Estimates for ideal, clean interfaces

surrogate r2SCAN+rVV10 predicts that a cubic Ca(110)/cubic LiZn(100) junction has a work of separation of 1.2 J/m².
surrogate r2SCAN+rVV10 gives a hexagonal FeSn(10-10)/orthorhombic PdSi(011) junction a work of separation of 2.1 J/m².
surrogate r2SCAN+rVV10 gives a cubic GaAs(100)/cubic LiBr(110) junction a work of separation of 0.3 J/m².
surrogate r2SCAN+rVV10 gives the interface between Ta(110) and Sc-terminated aluminium diboride-structured ScB2(0001) (remark: this method has passed no lab check, and failed one on pairs that react) a work of separation of 3.6 J/m².
surrogate r2SCAN+rVV10 gives a tetragonal TmOI(001)/cubic K2SnCl6(110) junction a work of separation of 0.1 J/m².
surrogate r2SCAN+rVV10 predicts that an orthorhombic NiGe(001)/tetragonal Hf3Te2(001) junction has a work of separation of 0.7 J/m².
surrogate r2SCAN+rVV10 gives P-3m1 MgBr2(0001) on F-43m ErAuSn(110) a work of separation of 0.5 J/m².
surrogate r2SCAN+rVV10 gives I4/m Nb5Se4(110) on Fm-3m RbBr(110) (remark: this method failed a lab check: work of separation) a work of separation of 0.3 J/m².
surrogate r2SCAN+rVV10 gives NiAl(110) on V-ended V2AlC(0001) (211 MAX structure) (remark: this method has passed no lab check, and failed one on pairs that react) a work of separation of 4.4 J/m².
surrogate r2SCAN+rVV10 predicts that I4/mcm W5Si3(110) on P41212 SiO2(100) (remark: this method failed a lab check: work of separation) has a work of separation of 2.5 J/m².
surrogate r2SCAN+rVV10 predicts that the interface between Ti(0001) and fluorite-structured CeO2(110) (remark: this method failed a lab check: a work of adhesion's change between two substrates) has a work of separation of 3.7 J/m².
surrogate r2SCAN+rVV10 predicts that an α-W(100)/monoclinic Ta2O5(110) junction (remark: this method failed a lab check: work of separation) has a work of separation of 2.4 J/m².
surrogate r2SCAN+rVV10 predicts that Im-3m Fe(111) on P63/mmc Ti(0001) has a work of separation of 5.3 J/m².
surrogate r2SCAN+rVV10 gives a hexagonal PtSb(10-10)/orthorhombic perovskite BaTiO3(100) junction (remark: this method failed a lab check: work of separation) a work of separation of 0.7 J/m².
surrogate r2SCAN+rVV10 gives a cubic Laves phase PrMg2(111)/rhombohedral Y2C(10-14) junction a work of separation of 1.5 J/m².
surrogate r2SCAN+rVV10 predicts that a trigonal CaMg2As2(0001)/rhombohedral Bi2GeTe4(0001) junction has a work of separation of 0.5 J/m².